{"formula": "amorphous Si62Ti23Al15 oxide", "xc": "ML-r2SCAN with HSE06's shift", "remark": "a learned potential made the glass; this method failed a lab check", "estimated Tauc-plot optical bandgap [eV]": 4.7}
{"formula": "amorphous TiO₂-MgO-Lu₂O₃-HfO₂ (25.9 mol% MgO, 8.1 mol% Lu₂O₃ and 5.4 mol% HfO₂, balance TiO₂)", "xc": "ML-r2SCAN with HSE06's shift", "remark": "a learned potential made the glass; this method failed a lab check", "estimated Tauc-plot optical bandgap [eV]": 4.3}
{"formula": "amorphous Nb61W39 oxide", "xc": "ML-r2SCAN with HSE06's shift", "remark": "a learned potential made the glass; this method failed a lab check", "estimated Tauc-plot optical bandgap [eV]": 4.0}
{"formula": "amorphous Na₂O-Ta₂O₅-Al₂O₃-La₂O₃ (22 mol% Ta₂O₅, 8 mol% Al₂O₃ and 4 mol% La₂O₃, balance Na₂O)", "xc": "ML-r2SCAN with HSE06's shift", "remark": "a learned potential made the glass; this method failed a lab check", "estimated Tauc-plot optical bandgap [eV]": 4.8}